Estimated by a model fitted to DFT

Crystal  Space group  Case  Functional  Result
bixbyite Sc2O3  -  Zn_Sc–Fe_i center  ML-HSE  binding energy of the complex ((Zn_Sc–Fe_i)′′′ from Zn_Sc′′′ + Fe_i^×, positive if bound) 0.84 eV
AlN  P63mc  vanadium migration by the interstitial mechanism, wurtzite, charge 0  ML-estimated HSE  migration barrier 1.89 eV
4H-SiC  -  Cl_C–S_Si center  ML-HSE  binding energy of the complex (n-type limit, E_F = E_c, positive if bound) 2.12 eV
ordered crystalline InGaZnO4  P2/m  migration of the Co interstitial, q=+1  surrogate r²SCAN  migration barrier 0.54 eV
cubic MgO  Fm-3m  Nb_Mg–O_i center  ML-predicted HSE  binding energy of the complex (neutral pair from neutral constituents, positive if bound) 2.63 eV
o-HfO2  Pca2_1  Sc_Hf–Te_O center  ML-predicted HSE  binding energy of the complex ((Sc_Hf–Te_O)′ from Sc_Hf′ + Te_O^×, positive if bound) 0.36 eV
orthorhombic NiSi  Pnma  Ni-vacancy-assisted migration of Ni-site Bi  surrogate r²SCAN  migration barrier 2.45 eV
zinc-blende SiGe  F-43m  Sb on Ge's site next to Zn on Si's site, an ordered alloy  estimated HSE  binding energy of the complex ((Sb_Ge–Zn_Si)′ from Sb_Ge^• + Zn_Si′′, positive if bound) 0.96 eV